Approximate values from a learned model for real and hypothetical materials (not first-principles results)

Q: What does ML-HSE06 + SOC give for the In<sub>0.125</sub>Al<sub>0.875</sub>As<sub>0.5</sub>P<sub>0.5</sub>–AlAs heterointerface on a (001) GaP<sub>0.75</sub>Sb<sub>0.25</sub> substrate (remark: this method failed a lab check)?
A: The barrier height for electrons going from In<sub>0.125</sub>Al<sub>0.875</sub>As<sub>0.5</sub>P<sub>0.5</sub> to AlAs is 0.06 eV.

Q: What does ML-HSE06 + SOC give for the GaSb<sub>0.5625</sub>P<sub>0.4375</sub>–Ga<sub>0.5625</sub>Al<sub>0.4375</sub>As heterointerface on a (110) GaAs substrate (remark: this method failed a lab check)?
A: The barrier height for electrons going from GaP<sub>0.4375</sub>Sb<sub>0.5625</sub> to Al<sub>0.4375</sub>Ga<sub>0.5625</sub>As is 0.24 eV.